Machine-learning estimates for real and hypothetical materials

When a (111) slab of Ga₂Pt₂Te₅ [C2/m] is calculated with ML-r²SCAN+rVV10, the surface energy γ is 0.4 J/m^2. We ran ML-DFT (r2SCAN) on the (013) surface of Rb2AgNbS4 [Fddd] and found that its surface energy γ is 0.2 J/m^2. We ran ML-r²SCAN+rVV10 on the (101) surface of Ag2In2TeSe3 [C2] and found that its surface energy γ is 0.4 J/m^2. When the (103) surface of AuGaZrO4 [P4/nmm] is calculated with ML-DFT (r2SCAN), the surface energy γ is 0.8 J/m^2. We ran ML-DFT (r2SCAN) on a (01-18) slab of Sc₂PtB₃C₃Bi [R3] and found that its surface energy γ is 1.5 J/m^2. When a (010) slab of Pd₃Sn₂Y₃ [Cmcm] is calculated with ML-DFT (r2SCAN), the surface energy γ is 1.0 J/m^2. We ran ML-r²SCAN+rVV10 on the (010) surface of In3Zr2Te6 [Fddd] and found that its surface energy γ is 0.3 J/m^2. We ran ML-DFT (r2SCAN) on a (110) slab of PtNdSe₃ [Cmcm] and found that its surface energy γ is 0.5 J/m^2. We ran ML-DFT (r2SCAN) on the (001) surface of Ta3ON4 [P42/n] and found that its surface energy γ is 1.3 J/m^2. When the (0001) surface of Pt2AuZn16 [R3m] is calculated with ML-DFT (r2SCAN), the surface energy γ is 0.9 J/m^2. We ran ML-r²SCAN+rVV10 on a (10-11) slab of Cu₃K₂FrP₂ [R-3m] and found that its surface energy γ is 0.5 J/m^2. When a (301) slab of W₈Pt₁₂In₅Ti₅ [Ima2] is calculated with ML-DFT (r2SCAN), the surface energy γ is 2.1 J/m^2. When a (100) slab of RhHfSb [F-43m] is calculated with ML-DFT (r2SCAN), the surface energy γ is 1.9 J/m^2. When the (210) surface of Cr3Se4 [Fd-3m] is calculated with ML-r²SCAN+rVV10, the surface energy γ is 0.8 J/m^2. We ran ML-DFT (r2SCAN) on a (111) slab of PtNi₁₂Sb₃ [P4/mmm] and found that its surface energy γ is 1.7 J/m^2. We ran ML-DFT (r2SCAN) on a (001) slab of TaV₂C₃ [Pnma] and found that its surface energy γ is 1.5 J/m^2. When a (011) slab of SrRbSb [Pnma] is calculated with ML-DFT (r2SCAN), the surface energy γ is 0.4 J/m^2. We ran ML-r²SCAN+U on the (10-14) surface of CaCo2(AsO4)2 [R-3] and found that its surface energy γ is 0.7 J/m^2. When the (100) surface of Zr2Sb [I41/amd] is calculated with ML-r²SCAN+rVV10, the surface energy γ is 1.6 J/m^2. We ran ML-r²SCAN+rVV10 on the (10-11) surface of Ta2WTe2Se4 [P3m1] and found that its surface energy γ is 0.6 J/m^2. When a (110) slab of Ir₃Mo [Pm-3m] is calculated with ML-DFT (r2SCAN), the surface energy γ is 3.2 J/m^2. We ran ML-r²SCAN+rVV10 on the (132) surface of U2O2Cl5 [Cmmm] and found that its surface energy γ is 0.2 J/m^2. When the (100) surface of Ba3O2(O2) [C2/c] is calculated with ML-r²SCAN+U+rVV10, the surface energy γ is 0.6 J/m^2. When a (101) slab of CdKO [C2/m] is calculated with ML-r²SCAN+U, the surface energy γ is 0.3 J/m^2. When a (130) slab of Ru₅IrSn₅CuY₁₂ [Cmcm] is calculated with ML-DFT (PBEsol), the surface energy γ is 1.3 J/m^2. We ran ML-DFT (r2SCAN) on a (010) slab of C₁₂H₁₇N₃O₃ [P-1] and found that its surface energy γ is 0.1 J/m^2. We ran ML-DFT (r2SCAN) on a (10-1) slab of Pt₁₆In₁₂Mn₄Ac₃Sr [P2/m] and found that its surface energy γ is 1.1 J/m^2. When the (100) surface of I4SnO5 [C2/m] is calculated with ML-r²SCAN+U, the surface energy γ is 0.1 J/m^2. We ran ML-DFT (r2SCAN) on a (100) slab of GaIrMn₂ [I-42m] and found that its surface energy γ is 1.7 J/m^2. We ran ML-DFT (r2SCAN) on the (110) surface of Rh2Zn2B [Cmcm] and found that its surface energy γ is 1.6 J/m^2. We ran ML-DFT (r2SCAN) on a (012) slab of ordered BeCdSn₂As₀.₁₂₅P₃.₈₇₅ [P1] and found that its surface energy γ is 0.8 J/m^2. When a (131) slab of Cr₄Ho₈C₉ [C2/m] is calculated with ML-DFT (r2SCAN), the surface energy γ is 1.4 J/m^2.